Machine-learning estimates, not calculations

* sphalerite (ZnS), nearest-neighbour pair of Si occupying one Zn site and an interstitial Ni atom: surrogate HSE06 binding energy at E_F = mid-gap 0.2 eV
* cubic Sc2O3 (Ia-3), substitutional phosphorus on the oxygen sublattice next to a cobalt interstitial: ML-predicted HSE06 association energy for P_O(+5) + Co_i(+2) → P_O–Co_i(+7) -1.61 eV
* α-Al2O3, arsenic atom occupying an oxygen site next to magnesium in place of one aluminum atom: ML-predicted HSE06 pair binding energy (As_O(+1) + Mg_Al(-1) → As_O–Mg_Al(0)) 0.68 eV
* wurtzite GaN, complex of germanium at a gallium site and zirconium replacing a gallium atom: surrogate HSE06 energy released by the reaction Ge_Ga(+1) + Zr_Ga(+1) → Ge_Ga–Zr_Ga(+2) -0.42 eV